{"compound": "monoclinic N₂H₃I₃", "space_group": "P2₁/m", "method": "ML-r2SCAN+rVV10", "electron effective mass [m_e]": 0.47}
{"compound": "monoclinic C₁₄H₁₂SbF₂NO₂", "space_group": "Cc", "method": "ML-r2SCAN+rVV10", "electron effective mass [m_e]": 6.3}
{"compound": "monoclinic C₅F₁₃ClNb₂O₂W", "space_group": "P2₁/m", "method": "ML-r2SCAN+rVV10", "electron effective mass [m_e]": 26.1}
{"compound": "monoclinic MnN₂H₆Cl₂", "space_group": "C2/m", "method": "ML-r2SCAN+U+rVV10", "electron effective mass [m_e]": 0.56}